ML-r2SCAN+rVV10 with HSE06 band edges predicts that P-3m1 TiTe2(0001) on a Pbcm TlF(100) substrate (remark: this method failed a lab check) has an electron barrier of 2.27 eV. ML-r2SCAN+rVV10 with HSE06 band edges predicts that P6/mmm YbSi2(11-21) on a R-3m Ca2AsI(0001) substrate (remark: this method failed a lab check) has an electron barrier of 0.90 eV. ML-r2SCAN+rVV10 with HSE06 band edges gives I41/amd Sn(100) on a P-421m BaS3(100) substrate (remark: this method failed a lab check) an electron barrier of 0.93 eV. ML-r2SCAN+rVV10 with HSE06 band edges predicts that Pnma TiSi(001) on an I-42d AgInS2(103) substrate (remark: this method failed a lab check) has an electron barrier of 0.19 eV. ML-r2SCAN+rVV10 with HSE06 band edges gives Pm-3m Cu3Au(111) on Pnma Sr2Si(100) (remark: this method failed a lab check) an electron barrier of 0.32 eV. ML-r2SCAN+rVV10 with HSE06 band edges predicts that C2/m NbTe2(10-1) on a F-43m ScNiSb(110) substrate (remark: this method failed a lab check) has an electron barrier of 0.27 eV. ML-r2SCAN+rVV10 with HSE06 band edges predicts that Pm-3m TiIr3(100) on P-3m1 Hf2N2S(0001), fit 2 (remark: this method failed a lab check) has an electron barrier of 0.21 eV. ML-r2SCAN+rVV10 with HSE06 band edges predicts that P63/mmc NbSe2(0001) on a R-3m BaNiF6(11-20) substrate (remark: this method failed a lab check) has an electron barrier of 0.60 eV. ML-r2SCAN+rVV10 with HSE06 band edges gives Fm-3m Ca(100) on Fm-3m RbI(100), fit 2 (remark: this method failed a lab check) an electron barrier of 0.39 eV. ML-r2SCAN+rVV10 with HSE06 band edges predicts that P213 CoSi(110) on a P-4m2 InGaP2(112) [zincblende (110)] substrate (remark: this method failed a lab check) has an electron barrier of 0.80 eV. ML-r2SCAN+rVV10 with HSE06 band edges predicts that Fm-3m TiN(100) on an I4/mmm K2MgH4(001) substrate (remark: this method failed a lab check) has an electron barrier of 1.25 eV. ML-r2SCAN+rVV10 with HSE06 band edges gives P42/mnm Ti2N(110) on an I-42m Zr3GeO8(103) substrate (remark: this method failed a lab check) an electron barrier of 1.29 eV. ML-r2SCAN+rVV10 with HSE06 band edges gives P63/mcm Ti5Si3(10-10) on P63mc AlN(0001)A, fit 2 (remark: this method failed a lab check) an electron barrier of 2.48 eV. ML-r2SCAN+rVV10 with HSE06 band edges gives Pm-3m TiRe(110) on a Pm-3m Ca3PN(110) substrate (remark: this method failed a lab check) an electron barrier of 0.98 eV. ML-r2SCAN+rVV10 with HSE06 band edges gives P6/mmm TiB2(0001) on Fd-3m ZnAl2O4(111) (remark: this method failed a lab check) an electron barrier of 1.48 eV. ML-r2SCAN+rVV10 with HSE06 band edges predicts that Im-3m W(110) on Pnma Sr3SiO(100) (remark: this method failed a lab check) has an electron barrier of 0.63 eV. ML-r2SCAN+rVV10 with HSE06 band edges gives I4/mmm TiH2(101) on a F-43m SiC(110) substrate (remark: this method failed a lab check) an electron barrier of 0.42 eV. ML-r2SCAN+rVV10 with HSE06 band edges predicts that P21/m Ta2Se3(10-1) on R-3m Sr3P2O8(01-12), fit 2 (remark: this method failed a lab check) has an electron barrier of 4.01 eV. ML-r2SCAN+rVV10 with HSE06 band edges predicts that Im-3m Fe(110) on a F-43m CuI(110) substrate (remark: this method failed a lab check) has an electron barrier of 1.25 eV. ML-r2SCAN+rVV10 with HSE06 band edges predicts that P63/mmc NbSe2(0001) on R-3 MgTiO3(0001) (remark: this method failed a lab check) has an electron barrier of 4.08 eV. ML-r2SCAN+rVV10 with HSE06 band edges predicts that Pnma IrGe(001) on P-3m1 BaMg2As2(10-11) (remark: this method failed a lab check) has an electron barrier of 0.65 eV. ML-r2SCAN+rVV10 with HSE06 band edges gives Fm-3m Au(110) on a C2/m As2Te3(001) substrate (remark: this method failed a lab check) an electron barrier of 0.20 eV. ML-r2SCAN+rVV10 with HSE06 band edges predicts that Pnma IrGe(001) on Pnma BaI2(001) (remark: this method failed a lab check) has an electron barrier of 1.90 eV. ML-r2SCAN+rVV10 with HSE06 band edges predicts that P63/mmc Ta2GaC(0001) on a R-3 ZnTiO3(10-14) substrate (remark: this method failed a lab check) has an electron barrier of 0.78 eV. ML-r2SCAN+rVV10 with HSE06 band edges predicts that C2/m Nb2Se(100) on a P63/mmc SrCuAs(10-12) substrate (remark: this method failed a lab check) has an electron barrier of 0.57 eV. ML-r2SCAN+rVV10 with HSE06 band edges gives I4/mcm Zr2Ni(101) on an Immm RbO(011) substrate (remark: this method failed a lab check) an electron barrier of 2.13 eV. ML-r2SCAN+rVV10 with HSE06 band edges predicts that P63/mmc AuSn(10-11) on a Fm-3m SrO(100) substrate (remark: this method failed a lab check) has an electron barrier of 2.25 eV. ML-r2SCAN+rVV10 with HSE06 band edges predicts that I4/mmm Hf3Te2(001) on a P4/nmm BiOF(001) substrate (remark: this method failed a lab check) has an electron barrier of 1.04 eV. ML-r2SCAN+rVV10 with HSE06 band edges gives P63/mmc Zr(10-10) on Pnma YScO3(110) (remark: this method failed a lab check) an electron barrier of 1.99 eV. ML-r2SCAN+rVV10 with HSE06 band edges gives P63/mmc Zr(10-10) on a Fm-3m CaSe(100) substrate, lattice match 2 (remark: this method failed a lab check) an electron barrier of 0.36 eV. ML-r2SCAN+rVV10 with HSE06 band edges gives Pm-3m TmAu(110) on a Pnma GeSe(100) substrate (remark: this method failed a lab check; 4f levels left out) an electron barrier of 0.41 eV. ML-r2SCAN+rVV10 with HSE06 band edges gives Pm-3m TbHg(100) on a P42/mnm MgF2(101) substrate (remark: this method failed a lab check; 4f levels left out) an electron barrier of 1.98 eV.